Rough figures, taken from calculations and perturbed at random

alpha-Al2O3 (R-3c), Ca on Al's site next to Ca on Al's site
functional: approximate hybrid DFT (HSE06)
pair binding energy (Ca$_\text{Al}^{-}$ + Ca$_\text{Al}^{0}$ -> (Ca$_\text{Al}$-Ca$_\text{Al}$)$^{-}$, > 0 is attractive): 0.21 eV

alpha-quartz SiO$_{2}$, C–Sn complex (CSi–SnSi)
functional: approximate hybrid DFT (HSE06)
pair binding energy (E$_{F}$ = E$_{v}$ + E$_{g}$/2, > 0 is attractive): 0.74 eV

zinc-blende GaAs (F-43m), O on As's site next to O on As's site
functional: approximate hybrid DFT (HSE06)
pair binding energy (O$_\text{As}^{+}$ + O$_\text{As}^{+}$ -> (O$_\text{As}$-O$_\text{As}$)$^{2+}$, > 0 is attractive): -0.29 eV

diamond cubic Si (Fd-3m), N on Si's site next to Sn on Si's site
functional: approximate hybrid DFT (HSE06)
pair binding energy (p-type limit, E$_{F}$ = E$_{v}$, > 0 is attractive): 0.45 eV